Estimates from a network trained on simulations (not calculations).

[ML-HSE06 + SOC] GaAs/InxAl1−xP (x = 0.5625) interface (substrate: GaSb(001)) (remark: this method failed a lab check): conduction-band edge of In0.5625Al0.4375P above that of GaAs = 0.61 eV
[ML-HSE06 + SOC] MgxZn1−xO (x = 0.125)/MgxZn1−xO (x = 0.1875) interface (substrate: Cd0.125Zn0.875O(0001)) (remark: this method failed a lab check): conduction-band edge of Mg0.1875Zn0.8125O above that of Mg0.125Zn0.875O = 0.08 eV
[ML-HSE06 + SOC] In0.5Al0.3125Ga0.1875P/GaAs1−xPx (x = 0.0625) interface (substrate: Ge(110)) (remark: this method failed a lab check): conduction-band edge of GaAs0.9375P0.0625 above that of In0.5Al0.3125Ga0.1875P = -0.21 eV
[ML-HSE06 + SOC] Si1−xGex (x = 0.71875)/Ge interface (substrate: GaAs(001)) (remark: this method failed a lab check): conduction-band edge of Ge above that of Si0.28125Ge0.71875 = 0.06 eV